Machine-learning estimates, not calculations

Mo2N(001) [I4_1/amd]/MgH2(100) [P4_2/mnm] interface by surrogate r2SCAN+rVV10 (remark: this method failed a lab check: work of separation) => work of separation per unit area 2.39 J/m^2